Within ML-r2SCAN+rVV10 with HSE06 band edges, the Pd(001)/TeO2(101) interface is found to have an n-type SBH of 1.9 eV.

Within ML-r2SCAN+rVV10 with HSE06 band edges, the Cu3Au(111)/KBr(001) interface is found to have an n-type SBH of 2.6 eV.

Within ML-r2SCAN+rVV10 with HSE06 band edges, NiAl(110) on BaSO4(100) (baryte structure) is found to have an n-type SBH of 3.1 eV.

V(110) on KCl(001) (rock salt structure) was studied in ML-r2SCAN+rVV10 with HSE06 band edges, where its n-type SBH equals 1.4 eV.

Within ML-r2SCAN+rVV10 with HSE06 band edges, Ru(0001) on SrO-ended SrTiO3(001) (cubic perovskite structure) is found to have an n-type SBH of 1.3 eV.

Within ML-r2SCAN+rVV10 with HSE06 band edges, the CuPd(110)/GaPO4(01−12) interface is found to have an n-type SBH of 2.7 eV.

Pd(001) on GaN(10−10) (wurtzite structure) was studied in ML-r2SCAN+rVV10 with HSE06 band edges, where its n-type SBH equals 1.8 eV.

the CuPd(110)/LiYF4(101) interface was studied in ML-r2SCAN+rVV10 with HSE06 band edges, where its n-type SBH equals 4.6 eV.

Within ML-r2SCAN+rVV10 with HSE06 band edges, the Cr(110)/Si-terminated La2SiO5(010) interface is found to have an n-type SBH of 1.8 eV.

Within ML-r2SCAN+rVV10 with HSE06 band edges, the Zn(0001)/WO3(010) interface is found to have an n-type SBH of 0.1 eV.

Mo(110) on Li2SiO3(100) (lithium metasilicate structure) was studied in ML-r2SCAN+rVV10 with HSE06 band edges, where its n-type SBH equals 2.5 eV.

Within ML-r2SCAN+rVV10 with HSE06 band edges, the Tl(0001)/Sr-terminated SrHfO3(101) interface is found to have an n-type SBH of 2.7 eV.

the Li(110)/KTaO3(110) interface was studied in ML-r2SCAN+rVV10 with HSE06 band edges, where its n-type SBH equals -0.6 eV.

Within ML-r2SCAN+rVV10 with HSE06 band edges, the Tl(0001)/LaScO3(001) interface is found to have an n-type SBH of 2.4 eV.

Within ML-r2SCAN+rVV10 with HSE06 band edges, the Bi(0001)/Sr-terminated SrSnO3(010) interface is found to have an n-type SBH of 1.3 eV.

Within ML-r2SCAN+rVV10 with HSE06 band edges, the Cu(001)/LaGaO3(120) interface is found to have an n-type SBH of 2.3 eV.

the V(110)/SrO(110) interface was studied in ML-r2SCAN+rVV10 with HSE06 band edges, where its n-type SBH equals 0.5 eV.

the TiN(001)/YF3(111) interface was studied in ML-r2SCAN+rVV10 with HSE06 band edges, where its n-type SBH equals 2.7 eV.

the Li(110)/Si2N2O(010) interface was studied in ML-r2SCAN+rVV10 with HSE06 band edges, where its n-type SBH equals 3.0 eV.

Within ML-r2SCAN+rVV10 with HSE06 band edges, Y(0001) on MgO(001) (rock salt structure) is found to have an n-type SBH of 2.0 eV.

the RuAl(110)/CaF2(111) interface was studied in ML-r2SCAN+rVV10 with HSE06 band edges, where its n-type SBH equals 3.6 eV.

the Sn(100)/CuAlO2(01−12) interface was studied in ML-r2SCAN+rVV10 with HSE06 band edges, where its n-type SBH equals 1.6 eV.

Within ML-r2SCAN+rVV10 with HSE06 band edges, the Os(0001)/rutile-type GeO2(100) interface is found to have an n-type SBH of 0.8 eV.

Within ML-r2SCAN+rVV10 with HSE06 band edges, the Pd(001)/LiGaO2(010) interface is found to have an n-type SBH of 2.1 eV.